Estimates for ideal, clean interfaces

With surrogate r²SCAN+rVV10, we obtain for C49 ZrSi2(010) grown on monoclinic Ta2Se3(10-1) a work of separation of 1.79 J m⁻².
With surrogate r²SCAN+rVV10, we obtain for CuAu(101) on Li2O(110) (antifluorite structure) (remark: this method failed a lab check: a work of adhesion's change between two substrates) a work of separation of 1.17 J m⁻².
Calculations on Pnma SrRuO3(100) on I4/mmm TiAl3(001) with surrogate r²SCAN+rVV10 yield a work of separation of 2.95 J m⁻².
With surrogate r²SCAN+rVV10, we obtain for cubic Ir(111) grown on cubic YMg(100) a work of separation of 4.34 J m⁻².
Calculations on Nb(110)/rutile-structured OsO2(101) with surrogate r²SCAN+rVV10 (remark: this method has passed no lab check, and failed one on pairs that react) yield a work of separation of 4.6 J m⁻².
Calculations on tetragonal BaO2(001) grown on cubic GaSb(100) with surrogate r²SCAN+rVV10 yield a work of separation of 0.53 J m⁻².
With surrogate r²SCAN+rVV10, we obtain for P63/mmc Co(0001) on P63mc ZnS(0001)A [4H polytype] (remark: this method failed a lab check: work of separation) a work of separation of 1.59 J m⁻².
Calculations on orthorhombic Rh2S3(100) grown on sulvanite-type Cu3TaTe4(100) with surrogate r²SCAN+rVV10 yield a work of separation of 0.92 J m⁻².
With surrogate r²SCAN+rVV10, we obtain for Cmcm YGe(010) on Cmcm AgCuS(001) (remark: this method failed a lab check: work of separation) a work of separation of 2.1 J m⁻².
Calculations on hexagonal LaCu2(0001) grown on hexagonal TaS2(0001) with surrogate r²SCAN+rVV10 yield a work of separation of 2.39 J m⁻².
Calculations on tetragonal PdHg(101) grown on anti-ThCr2Si2-type La2BiO2(103) with surrogate r²SCAN+rVV10 yield a work of separation of 1.15 J m⁻².
With surrogate r²SCAN+rVV10, we obtain for tetragonal Sn(100) grown on orthorhombic PtGe2(110) a work of separation of 1.08 J m⁻².
Calculations on hexagonal Ta2AlC(0001) grown on SiC(111)A [F-43m] with surrogate r²SCAN+rVV10 (remark: this method failed a lab check: work of separation) yield a work of separation of 5.26 J m⁻².
Calculations on Ca(001) on Y2Si2O7(111) (thortveitite structure) with surrogate r²SCAN+rVV10 (remark: this method failed a lab check: a work of adhesion's change between two substrates) yield a work of separation of 1.2 J m⁻².
Calculations on Cmcm YGe(001) on Pm-3m TiIr3(100) with surrogate r²SCAN+rVV10 yield a work of separation of 3.77 J m⁻².
With surrogate r²SCAN+rVV10, we obtain for fcc Cu(111) grown on L12 NbRh3(100) a work of separation of 4.04 J m⁻².
With surrogate r²SCAN+rVV10, we obtain for hexagonal NiSb(0001) grown on cubic Rb2PtCl6(111) (remark: this method failed a lab check: work of separation) a work of separation of 1.41 J m⁻².
With surrogate r²SCAN+rVV10, we obtain for orthorhombic Pt2Ge3(201) grown on cubic PtAl(100) a work of separation of 2.26 J m⁻².
With surrogate r²SCAN+rVV10, we obtain for Fm-3m Al(110) on P42/mnm MnF2(110) (remark: this method failed a lab check: work of separation) a work of separation of 1.11 J m⁻².
Calculations on cubic AlAs(100) grown on hexagonal ScAl3C3(0001) with surrogate r²SCAN+rVV10 yield a work of separation of 2.81 J m⁻².
With surrogate r²SCAN+rVV10, we obtain for face-centered cubic Au(111) grown on hexagonal NiSb(10-11) a work of separation of 2.23 J m⁻².
Calculations on P4/mmm TiAl(101) on P63/mmc NiAs(10-10) with surrogate r²SCAN+rVV10 yield a work of separation of 2.72 J m⁻².
With surrogate r²SCAN+rVV10, we obtain for CsCl-type TiTc(100) grown on cubic SrTiO3(100) (remark: this method failed a lab check: work of separation) a work of separation of 2.32 J m⁻².
Calculations on P-3m1 PtSe2(0001) on Cmcm SrSn(010) with surrogate r²SCAN+rVV10 yield a work of separation of 0.97 J m⁻².
Calculations on P-3m1 Ta2C(01-11) on Fm-3m Ir(111) with surrogate r²SCAN+rVV10 yield a work of separation of 5.01 J m⁻².
Calculations on hexagonal TaS2(0001) grown on 3R-CuCrO2(11-20) with surrogate r²SCAN+rVV10 (remark: this method failed a lab check: work of separation) yield a work of separation of 0.86 J m⁻².
With surrogate r²SCAN+rVV10, we obtain for Pm-3m TaIr3(100) on I41/amd Mo2N(001) a work of separation of 4.62 J m⁻².
Calculations on P-62m Pd2Ge(11-21) on Pnma GeS(100) with surrogate r²SCAN+rVV10 (remark: this method failed a lab check: work of separation) yield a work of separation of 0.86 J m⁻².
With surrogate r²SCAN+rVV10, we obtain for cubic TiNiSn(110) grown on SiC(111)B [F-43m] a work of separation of 3.39 J m⁻².
With surrogate r²SCAN+rVV10, we obtain for tetragonal KrF2(101) grown on zinc-blende BN(110) a work of separation of 2.22 J m⁻².
Calculations on cubic LaRu2(110) grown on CsCl-type VTc(100) with surrogate r²SCAN+rVV10 yield a work of separation of 5.11 J m⁻².
Calculations on tetragonal ZnSnP2(101) grown on tetragonal ScPO4(100) with surrogate r²SCAN+rVV10 yield a work of separation of 0.43 J m⁻².